ML-DFT-r2SCAN gives rhombohedral LaPdPt$_{2}$Ga$_{4}$ (R$\bar{3}$m) a plasma frequency of 5.0 eV.
ML-DFT-r2SCAN predicts that hexagonal CaInGa$_{4}$ (P6/mmm) has a plasma frequency of 6.7 eV.
ML-r²SCAN, from the Fermi surface gives tetragonal Ti$_{10}$Zn$_{2}$Mo$_{5}$Rh$_{3}$ (P4/mmm) a mean plasma frequency of 3.8 eV.
ML-DFT-r2SCAN predicts that orthorhombic GeSiTe (Cmcm) has a plasma frequency of 1.8 eV.
ML-DFT-r2SCAN gives Sc5Pt2Ru (I4/mcm) a plasma frequency of 2.1 eV.
ML-DFT-r2SCAN predicts that YMn2CrFe2SbP2 (Pmmm) has a plasma frequency of 2.2 eV.
ML-DFT-r2SCAN predicts that monoclinic Cs$_{2}$Cu$_{2}$LuSe$_{4}$ (C2/m) has a plasma frequency of 1.7 eV.
ML-DFT-r2SCAN predicts that Y2Cu3AuSn4 (P-4m2) has a plasma frequency of 4.4 eV.
ML-DFT-r2SCAN gives hexagonal UNi$_{3}$ (P6$_{3}$/mmc) a plasma frequency of 2.3 eV.
ML-DFT-r2SCAN gives CaGa2 (I41/amd) a plasma frequency of 3.8 eV.
ML-DFT-r2SCAN gives monoclinic Pd$_{3}$Au$_{2}$ (P2$_{1}$/m) a plasma frequency of 4.6 eV.
ML-DFT-r2SCAN predicts that Pr4Be8Al9Pd3 (C2/m) has a plasma frequency of 3.2 eV.
ML-DFT-r2SCAN predicts that Ru2PdGa12 (P4/nbm) has a plasma frequency of 3.2 eV.
ML-DFT-r2SCAN gives tetragonal TiNi$_{6}$Pd (P4/mmm) a plasma energy in r2SCAN of 3.9 eV.
ML-DFT-r2SCAN predicts that monoclinic Al$_{7}$O$_{9}$ (P2$_{1}$/m) has a plasma frequency of 2.5 eV.
ML-DFT-r2SCAN predicts that Zr2Ni4GeP3 (P-4m2) has a plasma frequency of 3.5 eV.
ML-DFT-r2SCAN gives monoclinic Y$_{3}$Zn$_{4}$Sn$_{2}$ (C2/m) a plasma frequency of 3.3 eV.
ML-DFT-r2SCAN gives Ir6Zn12Ga (R-3) a plasma frequency of 3.5 eV.
ML-DFT-r2SCAN predicts that hexagonal Ti$_{4}$SnBiN$_{2}$ (P$\bar{6}$m2) has a plasma frequency of 4.8 eV.
ML-r²SCAN+rVV10 predicts that tetragonal La$_{3}$Ta$_{10}$FeTeSe$_{5}$ (I4/mmm) has a plasma frequency of 2.8 eV.
ML-r²SCAN+rVV10 gives monoclinic La$_{4}$NiAsTe$_{2}$ (P2/m) a plasma frequency of 2.1 eV.
ML-DFT-r2SCAN predicts that tetragonal Zr$_{2}$CoNi$_{9}$ (P4/mmm) has a plasma frequency of 2.6 eV.
ML-DFT-r2SCAN predicts that YNi3Al2 (P4/mmm) has a plasma frequency of 5.2 eV.
ML-DFT-r2SCAN gives tetragonal V$_{16}$Zn$_{3}$Sn$_{5}$ (P4/mmm) a plasma frequency of 1.4 eV.